At the ML model of a dielectric-dependent hybrid + SOC level, the BaHf0.25Ti0.75O3/PbHf0.5Ti0.5O3 heterojunction, pseudomorphic on GdScO3(001) (remark: this method failed a lab check) shows a barrier height for holes going from BaHf0.25Ti0.75O3 to PbHf0.5Ti0.5O3 of -1.0 eV.
At the ML model of a dielectric-dependent hybrid + SOC level, the β-Ga2O3/β-Al0.75In0.5Ga0.75O3 heterojunction, pseudomorphic on β-Al0.5In0.25Ga1.25O3(−201) (remark: this method failed a lab check) shows a barrier height for holes going from β-Ga2O3 to β-Al0.75In0.5Ga0.75O3 of -0.3 eV.
According to an ML model of a dielectric-dependent hybrid + SOC, the KNbO3/BaZrO3 heterojunction, pseudomorphic on KNbO3(001) (remark: this method failed a lab check) has a barrier height for holes going from KNbO3 to BaZrO3 of 0.3 eV.
According to an ML model of a dielectric-dependent hybrid + SOC, the PbHf0.75Sn0.25O3/LaAl0.5Y0.5O3 heterojunction, pseudomorphic on SrSnO3(001) (remark: this method failed a lab check) has a barrier height for holes going from PbHf0.75Sn0.25O3 to LaAl0.5Y0.5O3 of 0.7 eV.
According to an ML model of a dielectric-dependent hybrid + SOC, the SrSn0.75Ge0.25O3/PbTiO3 heterojunction, pseudomorphic on La0.5Bi0.5ScO3(001) (remark: this method failed a lab check) has a barrier height for holes going from SrSn0.75Ge0.25O3 to PbTiO3 of -1.6 eV.
At the ML model of a dielectric-dependent hybrid + SOC level, the β-(Al0.375Ga0.625)2O3/β-Al0.5In0.25Ga1.25O3 heterojunction, pseudomorphic on β-AlIn0.25Ga0.75O3(−201) (remark: this method failed a lab check) shows a barrier height for holes going from β-Al0.75Ga1.25O3 to β-Al0.5In0.25Ga1.25O3 of -0.3 eV.
According to an ML model of a dielectric-dependent hybrid + SOC, the β-(In0.125Ga0.875)2O3/β-Al0.75In0.5Ga0.75O3 heterojunction, pseudomorphic on β-Al0.5Ga1.5O3(001) (remark: this method failed a lab check) has a barrier height for holes going from β-In0.25Ga1.75O3 to β-Al0.75In0.5Ga0.75O3 of -0.1 eV.
At the ML model of a dielectric-dependent hybrid + SOC level, β-Al0.5Ga1.5O3/β-Al1.25In0.25Ga0.5O3 on β-AlGaO3(010) (remark: this method failed a lab check) shows a barrier height for holes going from β-Al0.5Ga1.5O3 to β-Al1.25In0.25Ga0.5O3 of 0.2 eV.
According to an ML model of a dielectric-dependent hybrid + SOC, the Ba0.5Ca0.5SnO3/Ba0.5Ca0.5Zr0.75Ge0.25O3 heterojunction, pseudomorphic on Sr0.5Pb0.5Zr0.5Ti0.5O3(001) (remark: this method failed a lab check) has a barrier height for holes going from Ba0.5Ca0.5SnO3 to Ba0.5Ca0.5Zr0.75Ge0.25O3 of -0.3 eV.
According to an ML model of a dielectric-dependent hybrid + SOC, the β-Ga2O3/β-Al1.25In0.5Ga0.25O3 heterojunction, pseudomorphic on β-Al0.5In0.25Ga1.25O3(−201) (remark: this method failed a lab check) has a barrier height for holes going from β-Ga2O3 to β-Al1.25In0.5Ga0.25O3 of -0.1 eV.
At the ML model of a dielectric-dependent hybrid + SOC level, the β-(In0.25Ga0.75)2O3/β-Al0.25In0.25Ga1.5O3 heterojunction, pseudomorphic on β-Ga2O3(−201) (remark: this method failed a lab check) shows a barrier height for holes going from β-In0.5Ga1.5O3 to β-Al0.25In0.25Ga1.5O3 of 0.2 eV.
According to an ML model of a dielectric-dependent hybrid + SOC, the LaYO3/SrZr0.75Hf0.25O3 heterojunction, pseudomorphic on LaScO3(001) (remark: this method failed a lab check) has a barrier height for holes going from LaYO3 to SrZr0.75Hf0.25O3 of 0.5 eV.
According to an ML model of a dielectric-dependent hybrid + SOC, the NaTaO3/KTaO3 heterojunction, pseudomorphic on SrHf0.75Sn0.25O3(001) (remark: this method failed a lab check) has a barrier height for holes going from NaTaO3 to KTaO3 of 0.0 eV.
At the ML model of a dielectric-dependent hybrid + SOC level, the β-Ga2O3/β-AlGaO3 heterojunction, pseudomorphic on β-AlIn0.25Ga0.75O3(010) (remark: this method failed a lab check) shows a barrier height for holes going from β-Ga2O3 to β-AlGaO3 of 0.0 eV.
According to an ML model of a dielectric-dependent hybrid + SOC, the NaNbO3/SrSnO3 heterojunction, pseudomorphic on Na0.5Ag0.5SbO3(001) (remark: this method failed a lab check) has a barrier height for holes going from NaNbO3 to SrSnO3 of 0.6 eV.
At the ML model of a dielectric-dependent hybrid + SOC level, the NaSbO3/PbSnO3 heterojunction, pseudomorphic on LaScO3(001) (remark: this method failed a lab check) shows a barrier height for holes going from NaSbO3 to PbSnO3 of -1.0 eV.